Estimates, from a fitted model

# ML-estimated energy gap [eV]
BaSi(PO4)2 is 7.91
Cs2TeBr5.26Cl0.74 is 2.22
In0.4Cr1.6FeSe4 is 0.66
Fe2 Se4 Te1 (Pnma) is 0.75
Pd0.24B5.76As is 2.85
Br6 I4 Pb2 Pt3 is 1.69
Zr0.12Ti0.88S3 is 1.08
Ag2Ge0.9Si0.1S3 is 2.08
BaSnP2O7.97Ge0.03 is 5.10
Ga5 N1 Si3 is 0.95
Ga1 K1 O6 Sn2 is 3.78
Na3.37Mn1.63TeO6 is 2.53
Sn0.52Te0.15Pb0.85Se0.48 is 0.32
Na2Mo2Se2O11 is 3.47
NaLaAl4Se8 is 2.97
Cr1 Li2 O6 Te1 is 2.37
Ag11 Nb3 Se16 Tl2 is 1.60
Al3 As4 O12 Sm1 is 4.44
CuSbPbS0.3Se2.7 is 0.89
Eu2P2S5 is 2.05
Ag1 C4 N4 Pr1 is 4.60
Gd1 S2 Tl1 (R-3m) is 2.19
Sr3CaNb2O9 is 3.88
Ca1 Co1 Eu3 O6 is 2.19
Ba0.01Sr0.99H2 is 3.90
Na3P0.92Pt0.08 (P63/mmc) is 1.17
La0.9Ce0.1P3O9 is 7.69
Cs2Si3Bi2Se10 is 1.59
Ca3 Cl2 Mg2 O4 is 6.24
Cd0.91Mg0.09Se is 1.96
P0.3As1.7Pb4Se6O21 is 4.17
C1 F1 K1 S3 Sr1 is 4.10